Estimates for ideal, clean interfaces

With ML-predicted r2SCAN+rVV10, we obtain for Im-3m W(100) on I-4 ZnAl2Se4(001) (remark: this method failed a lab check: work of separation) a work of separation of 2.4 J/m².
With ML-predicted r2SCAN+rVV10, we obtain for Fd-3m HfMo2(100) on I41md TaAs(001) a work of separation of 5 J/m².
Calculations on R-3c Ti2O3(01-12) on P21/m TaSe3(001) with ML-predicted r2SCAN+rVV10 yield a work of separation of 1.3 J/m².
Calculations on MgSe(100) [Fm-3m] on InAs(100) [F-43m] with ML-predicted r2SCAN+rVV10 yield a work of separation of 0.41 J/m².
With ML-predicted r2SCAN+rVV10, we obtain for LiCoO2(0001) [R-3m] on RbF(100) [Fm-3m] a work of separation of 0.82 J/m².
With ML-predicted r2SCAN+rVV10, we obtain for Pm-3m NdB6(111) on P-3m1 Nd2O3(0001) (remark: this method failed a lab check: work of separation) a work of separation of 1.09 J/m².
With ML-predicted r2SCAN+rVV10, we obtain for CrSb(10-10) [P63/mmc] on TaB2(0001) [P6/mmm] a work of separation of 3.27 J/m².
With ML-predicted r2SCAN+rVV10, we obtain for ThGe(100) [Fm-3m] on Ru(0001) [P63/mmc] a work of separation of 3.45 J/m².
With ML-predicted r2SCAN+rVV10, we obtain for ScAl3(110) [Pm-3m] on TaB(010) [Cmcm] a work of separation of 3.88 J/m².
With ML-predicted r2SCAN+rVV10, we obtain for PtCoO2(11-20) [R-3m] on PdHg(110) [P4/mmm] a work of separation of 1.76 J/m².
With ML-predicted r2SCAN+rVV10, we obtain for La(001) on NiSi(210) (MnP structure) (remark: this method has passed no lab check, and failed one on pairs that react) a work of separation of 3.17 J/m².
Calculations on AuSn(10-11) [P63/mmc] on ZrC(100) [Fm-3m] with ML-predicted r2SCAN+rVV10 yield a work of separation of 1.83 J/m².
With ML-predicted r2SCAN+rVV10, we obtain for PdGa(111) [P213] on Pb(100) [Fm-3m] a work of separation of 1.92 J/m².
Calculations on Pm-3m Ni3Ge(110) on P63/mmc Lu(0001) with ML-predicted r2SCAN+rVV10 yield a work of separation of 4.62 J/m².
With ML-predicted r2SCAN+rVV10, we obtain for P63/mcm Hf5Ge3(10-10) on Pnma CaZrO3(100) (remark: this method failed a lab check: work of separation) a work of separation of 2.44 J/m².
Calculations on Cu(100) [Fm-3m] on Cs(100) [Im-3m] with ML-predicted r2SCAN+rVV10 yield a work of separation of 0.78 J/m².
With ML-predicted r2SCAN+rVV10, we obtain for Pd(001) on AlN(10−10) (wurtzite structure) (remark: this method failed its lab check) a work of separation of 2.84 J/m².
With ML-predicted r2SCAN+rVV10, we obtain for CaCd2P2(10-11) [P-3m1] on HfZrO4(101) [P-1] [baddeleyite (-101)] a work of separation of 1.06 J/m².
With ML-predicted r2SCAN+rVV10, we obtain for Ni2Ge(001) [Pnma] on TiC(100) [Fm-3m] a work of separation of 3.03 J/m².
With ML-predicted r2SCAN+rVV10, we obtain for Ni(111) on YAlO3(010) (remark: this method failed a lab check: a work of adhesion's change between two substrates) a work of separation of 2.12 J/m².
Calculations on Tc(0001) [P63/mmc] on LaSn3(111) [Pm-3m] with ML-predicted r2SCAN+rVV10 yield a work of separation of 2.84 J/m².
With ML-predicted r2SCAN+rVV10, we obtain for ZnGeN2(100) [Pna21] on V2O5(001) [P21/m] a work of separation of 0.7 J/m².
With ML-predicted r2SCAN+rVV10, we obtain for CuAl2(101) [I4/mcm] on TiSi2(111) [Fddd] a work of separation of 2.63 J/m².
With ML-predicted r2SCAN+rVV10, we obtain for W(100) [Im-3m] on AgCd2GaS4(100) [Pmn21] (remark: this method failed a lab check: work of separation) a work of separation of 2.77 J/m².